Calculated results with some random noise added

According to approximate HSE06, a nearest-neighbor pair of an extra, interstitial H atom and Ga substituting for Hf in HfZrO4 (Pc) (an ordered alloy) has an energy released by the reaction Ga_Hf(0) + H_i(+1) → Ga_Hf–H_i(+1) of 0.42 eV.

At the approximate HSE06 level, the first-neighbour pair formed by Se on the S sublattice and the C_S substitutional defect in bulk 2H-MoS2 shows a binding energy when E_F lies at mid-gap of 0.21 eV.

At the approximate HSE06 level, the 1NN complex of F at an interstitial site with substitutional Ba on the Hf site in monoclinic HfO2 (remark: Ba_Hf–F_i can rearrange into a lower defect; the host may rearrange around Ba_Hf(0); the host may rearrange around F_i(0); F_i can rearrange into a lower defect) shows an association energy for Ba_Hf(0) + F_i(0) → Ba_Hf–F_i(0) of 1.64 eV.

At the approximate HSE06 level, a nearest-neighbor pair of a Cu atom at an interstitial site and a Ga atom occupying a Si site in silicon shows a pair binding energy for a Fermi level at mid-gap of 0.18 eV.

At the approximate HSE06 level, the first-neighbour pair formed by the C-on-O substitution and the Sn_Si substitutional defect in alpha-quartz SiO2 (P3221) (remark: C_O–Sn_Si(+3) may not be converged; C_O–Sn_Si(+2) may not be converged; the host may rearrange around C_O–Sn_Si(+2)) shows a CBM-referenced depth of ε(+3/+2) of 7.63 eV.

According to approximate HSE06, the nearest-neighbour configuration of a vacant N site and C at a site normally held by N in β-Si3N4 has an energy of the 0/-1 transition above the valence band top of 3.4 eV.

According to approximate HSE06, Ta interstitial in charge state +2 in zircon, ZrSiO4 (unpaired electrons: 1) has a migration barrier (along [0 0 1]) of 0.55 eV.

According to approximate r2SCAN, Ga in interstitial configuration [+3] in 4H-SiC has a migration barrier (within the (0 0 1) plane) of 1.78 eV.

At the approximate HSE06 level, substitutional Zn on the Al site paired with the C_N substitutional defect at nearest-neighbour distance in wurtzite AlN shows a 0/-1 ionization level above the VBM of 1.17 eV.